Pd(111)/1L GeS / ML-r2SCAN+rVV10 with HSE06 band edges (remark: this method failed a lab check) / electron barrier: 1.07 eV
Bi2 O12 Tc3 [#164] / ML-DFT (r2SCAN) / bulk modulus: 49.6 GPa
ZrSiN [P4/nmm], (103) surface / ML-DFT (r2SCAN) / surface energy: 1.34 J/m²
a-Si0.7Ca0.3O1.7 on 1L WS2 / ML-r2SCAN with hybrid band edges (remark: a learned potential made the glass; this method failed a lab check) / electron barrier: 2.61 eV
Ta [#229], isolated Ru solute atom / ML-DFT (r2SCAN) / heat of solution from its element: -1.34 eV
Zr2VO5 [C2/c] / ML-r2SCAN+U / formation energy: -3.35 eV per atom
Na1 P2 Th1(103) surface [#139] / ML-r2SCAN+rVV10 / surface energy: 0.85 J/m²
GaAs/InP0.5As0.5 heterojunction on a (001) In0.625Al0.375As substrate / ML-HSE06+SOC (remark: this method failed a lab check) / electron barrier from the first layer into the second: -0.10 eV
ScYZr4 [P21/m] / ML-DFT (r2SCAN) / formation energy: 0.06 eV per atom
ScN(100) on a GaAs(110) substrate / ML-r2SCAN+rVV10 (remark: this method failed a lab check) / work of separation: 0.53 J/m²
Ca2 S3 Zn1(0001) surface [#164] / ML-DFT (r2SCAN) / ionization energy: 6.27 eV
In1 O6 Te1 Y1 [#163] / ML-DFT (r2SCAN) / electron effective mass: 0.43 electron masses